Compound  Symmetry  System  Functional  Remark  Result
InGaSb₂(100) [zincblende (110)]/SrCN₂(011̄2) heterointerface  -  -  ML-r²SCAN+rVV10 with HSE06 band edges  -  valence offset (film less substrate) 2.07 eV
amorphous tungsten silicon zirconium oxide (Si/(W+Si+Zr) = 0.2, Zr/(W+Si+Zr) = 0.13)  -  -  ML-r²SCAN+rVV10  a learned potential made the glass  Young's modulus 42.4 GPa
Rb2MoO3S  C2/m  (001) surface, from the bulk band edges  ML-HSE06  -  ionization potential 6.39 eV
Tl₄Bi₃Sb  P4̄3m  -  ML-r²SCAN+rVV10  -  plasma frequency 2.09 eV
BiPO₄  I4₁/a  -  ML-r²SCAN, quasi-harmonic to first order  -  mean linear thermal expansion at 300 K by r2SCAN 10.6 10⁻⁶/K
Mg₅Zr₂Rh₃  P4/mmm  -  ML-r²SCAN  -  formation energy -0.44 eV per atom
amorphous tantalum bismuth titanium oxide (Bi/(Ta+Bi+Ti) = 0.11, Ti/(Ta+Bi+Ti) = 0.09)  -  -  ML-r²SCAN  a learned potential made the glass  static dielectric constant 21.0
Pd9Cu2Ag  P4/mmm  (100) surface  ML-r²SCAN  -  work function 4.87 eV
amorphous zirconium silicon hafnium lanthanum oxide (Si/(Zr+Si+Hf+La) = 0.23, Hf/(Zr+Si+Hf+La) = 0.17, La/(Zr+Si+Hf+La) = 0.07)  -  -  ML-r²SCAN with HSE06's shift  a learned potential made the glass; this method failed a lab check  predicted Tauc gap 5.38 eV
Immm Na2PtO2(001) on F-43m InSb(110)  -  -  ML-r²SCAN+rVV10 with HSE06 band edges  -  valence offset (film less substrate) -0.56 eV
amorphous phosphorus silicon titanium oxide (Si/(P+Si+Ti) = 0.42, Ti/(P+Si+Ti) = 0.09)  -  -  ML-r²SCAN  a learned potential made the glass  static dielectric constant 5.29
amorphous Ni35Zr65  -  -  ML-r²SCAN  a learned potential made the glass  formation energy -0.20 eV/atom
Bi₃Ga₅O₁₂  Ia3̄d  Sb substitutional on Ga  ML-r²SCAN with HSE06 band edges  further charges may be stable  transition level above valence band (+1/0) 2.96 eV
Rb₃Sn₂Bi₉Se₆S₁₅  R3̄m  -  ML-r²SCAN  -  hole mass 2.02 m_e
amorphous Si–Se–S (23 at.% Si, 21 at.% Se and 56 at.% S)  -  -  an ML model of a learned potential  -  density 2.13 g/cm³
ZrWNi2  I4/mmm  -  ML-r²SCAN+rVV10  -  formation energy -0.10 eV per atom